# A fitted model's guesses for possibly hypothetical materials (not calculations)

The (310) surface of Ba2VN3 (C2/c) was studied in ML-r2SCAN, where its ionization potential equals 2.49 eV.
Within ML-r2SCAN, the (0 0 1) facet of tetragonal Mg₂SrF₆ (P4₂/mnm, no. 136) is found to have an ionization potential of 7.88 eV.
The (0 1 0) facet of orthorhombic KLiHfS₃ (Cmcm, no. 63) was studied in ML-r2SCAN, where its ionization potential equals 3.33 eV.
The (1 1 0) facet of orthorhombic BaB₈C₂N₆ (Pnnm, no. 58) was studied in ML-r2SCAN, where its ionization potential equals 3.64 eV.
The (110) surface of GdTi2AsO8 (I-42d) was studied in ML-r2SCAN, where its ionization potential equals 7.47 eV.
The (0001) facet of rhombohedral AcOI (R3̄m, no. 166) was studied in ML-r2SCAN, where its ionization potential equals 6.72 eV.
The (011̄1) facet of trigonal K₃CaMg₂F₉ (P3̄m1, no. 164) was studied in ML-r2SCAN, where its ionization potential equals 7.19 eV.
The (0 1 0) facet of orthorhombic Mg₃WN₄ (Pmc2₁, no. 26) was studied in ML-r2SCAN+rVV10, where its ionization potential equals 5.02 eV.
The (2 1 0) facet of orthorhombic BaCe₂O₄ (Pnma, no. 62) was studied in ML-r2SCAN, where its ionization potential equals 1.88 eV.
Within ML-r2SCAN, the (100) surface of SrLaAgS3 (C2/m) is found to have an ionization potential of 4.99 eV.
The (011̄2) facet of rhombohedral Na₆LiY₁₄As₇S₁₄ (R3̄, no. 148) was studied in ML-r2SCAN, where its ionization potential equals 4.25 eV.
The (0001) facet of rhombohedral InAsF₆ (R3̄, no. 148) was studied in ML-r2SCAN+rVV10, where its ionization potential equals 7.15 eV.
The (3 1 1) facet of cubic BaSrNbWO₆ (F4̄3m, no. 216) was studied in ML-r2SCAN+U, where its ionization potential equals 3.14 eV.
Within ML-r2SCAN+rVV10, the (111) surface of Cu3TaTe4 (P-43m) is found to have an ionization potential of 4.84 eV.
Within ML-r2SCAN, the (1 0 0) facet of tetragonal Li₂CaAl₂O₂N₂ (P4₂/m, no. 84) is found to have an ionization potential of 2.76 eV.
Within ML-r2SCAN, the (10-12) surface of KSbTeO6 (P-31c) is found to have an ionization potential of 6.82 eV.